Estimated by a model fitted to DFT

With surrogate r2SCAN+rVV10, we obtain for TaN(10-11) [P-62m] on TaIr₃(110) a work of separation of 4.16 J/m².
With surrogate r2SCAN+rVV10, we obtain for Cu(111) on SrF₂(111) (remark: this method failed a lab check: work of separation) a work of separation of 0.44 J/m².
With surrogate r2SCAN+rVV10, we obtain for Sr₃P₄(010) on Sc₂O₂S(0001) a work of separation of 0.65 J/m².
With surrogate r2SCAN+rVV10, we obtain for SrTl(110) on Hf(0001) a work of separation of 2.26 J/m².
With surrogate r2SCAN+rVV10, we obtain for I-42d CuInS2(101) on R-3m MgAl2Se4(0001) a work of separation of 0.21 J/m².
Calculations on Pt₂B(10-10) on NbB(010) with surrogate r2SCAN+rVV10 yield a work of separation of 4.78 J/m².
Calculations on P6/mmm HfB2(0001) on P63/mmc PtSb(10-10) with surrogate r2SCAN+rVV10 yield a work of separation of 3.43 J/m².
With surrogate r2SCAN+rVV10, we obtain for BaS(100) on LuNiSb(110) a work of separation of 0.82 J/m².
With surrogate r2SCAN+rVV10, we obtain for NbTe₄(100) on Ag₂GeS₃(110) (remark: this method failed a lab check: work of separation) a work of separation of 0.45 J/m².
With surrogate r2SCAN+rVV10, we obtain for Ba₂CaWO₆(101) on CuGaS₂(101) a work of separation of 0.89 J/m².
Calculations on α-W(110) on LaCuO₃(10-14) with surrogate r2SCAN+rVV10 yield a work of separation of 4.59 J/m².
Calculations on Nb₃Al₂C(100) on AgInSe₂(110) with surrogate r2SCAN+rVV10 (remark: this method failed a lab check: work of separation) yield a work of separation of 2.02 J/m².